ML-HSE06 gives TaMo2Te5I in Pmmn an electronic permittivity of 12.9. ML-r²SCAN predicts that BaScTe2F in P4/mmm has an electronic permittivity of 7.66. ML-r2SCAN and PBEsol+U gives NdCrS3 (neodymium chromium sulfide) in Pnma an electronic permittivity of 11.9. ML-HSE06 predicts that Mg2P4PdO13 in C2/m has an electronic permittivity of 2.72. ML-r²SCAN predicts that CaHfTeO6 in P312 has an electronic permittivity of 3.47. ML-r²SCAN gives Li2PbSnS3 (lithium lead tin sulfide) in R3m an electronic permittivity by r2SCAN of 8.9. ML-HSE06 predicts that Na2Ni(SeO4)2 in P-1 has an electronic permittivity of 2.70. ML-HSE06, on the structure from r2SCAN predicts that MnSnO4 (manganese tin oxide) in Cmmm has an electronic permittivity of 5.61. ML-HSE06, on the structure from r2SCAN+U predicts that Na4Sr3Co3O13 in P1 has an electronic permittivity of 4.27. ML-r²SCAN gives K2PbSnSb2 (potassium lead tin antimonide) in Cmcm an electronic permittivity by r2SCAN of 13.0. ML-HSE06 gives Ga2Co3CuF13 (gallium cobalt copper fluoride) in P-31c an electronic permittivity of 2.45. ML-HSE06 predicts that Ba2TlCrAg2S6 in P-31c has an electronic permittivity of 7.11. ML-r2SCAN and r2SCAN+rVV10 predicts that Al2InGaSb4 in R3 has an electronic permittivity of 12.4. ML-r2SCAN+U and HSE06 predicts that Ra2Mg3Ti6NiO18 in Pmm2 has an electronic permittivity of 4.39. ML-r2SCAN and r2SCAN+rVV10 gives MnTl8Hg3Se8 (manganese thallium mercury selenide) in R3 an electronic permittivity of 11.2. ML-HSE06 gives KBaHf2F11 (potassium barium hafnium fluoride) in I4/m an electronic permittivity of 2.25. ML-HSE06 gives Cs2Na2MnO4 (cesium sodium manganese oxide) in C2/m an electronic permittivity of 3.24. ML-HSE06 predicts that Ag2Ta2O7 (silver tantalum oxide) in C2/c has an electronic permittivity of 5.64. ML-r²SCAN predicts that TiBAsO4F4 in P1 has an electronic permittivity of 2.66. ML-r²SCAN gives P2Mo2O11 in P-1 an electronic permittivity by r2SCAN of 3.72. ML-r²SCAN predicts that ordered BaGe0.25Si0.75O4H2 in P2 has an electronic permittivity by r2SCAN of 2.76. ML-r²SCAN gives SrMg2N2 (strontium magnesium nitride) in I4/mcm an electronic permittivity by r2SCAN of 5.30. ML-r2SCAN and HSE06 gives Ba2Cu(HNbO3)2(NbO3)2 in P-1 an electronic permittivity of 4.26. ML-HSE06, on the structure from r2SCAN predicts that BaWO4 in I41/a has an electronic permittivity in HSE06 of 3.12. ML-r²SCAN predicts that Li2(NH3)Te in C2/m has an electronic permittivity by r2SCAN of 3.68. ML-HSE06 predicts that KGeCoF6 in C2/c has an electronic permittivity of 2.10. ML-r²SCAN predicts that Sr3Bi4S10O6 in P-1 has an electronic permittivity by r2SCAN of 6.50. ML-r²SCAN predicts that Rb6Zr2GeS3O6 in P21 has an electronic permittivity by r2SCAN of 3.05. ML-r²SCAN predicts that Mg3InFeO6 (magnesium indium iron oxide) in R3m has an electronic permittivity of 3.86. ML-r²SCAN gives BaRaAg2Au2O4 in I41md an electronic permittivity of 5.56. ML-r²SCAN gives Cu2Au2TiS4 in P42/mcm an electronic permittivity of 7.65. ML-HSE06 predicts that ZnTiO3 in Ima2 has an electronic permittivity of 4.74.